Estimated by a model fitted to DFT

[ML-r2SCAN+rVV10] Pnnm NiSb2(010) on top of Cmcm YSi(001): work of separation = 1.42 J/m^2
[ML-r2SCAN+rVV10] Be(0001) on PbF2(111) (fluorite structure) (remark: this method failed a lab check: a work of adhesion's change between two substrates): work of separation = 0.82 J/m^2
[ML-r2SCAN+rVV10] I4/mmm WSi2(101) on P6/mmm YCu5(11-21): work of separation = 3.25 J/m^2
[ML-r2SCAN+rVV10] R-3m Bi3Se4(0001) on top of P-3m1 ZrS2(0001) (remark: this method failed a lab check: work of separation): work of separation = 0.27 J/m^2